Estimated by a model fitted to DFT

With surrogate r2SCAN+rVV10, we obtain for Cmcm NbB(001) on I41/amd Sn(100) an ideal work of separation of 2.67 J m⁻². With surrogate r2SCAN+rVV10, we obtain for Pnma ThS₂(100) with a P4mm PbTiO₃(210) overlayer an ideal work of separation of 1.25 J m⁻².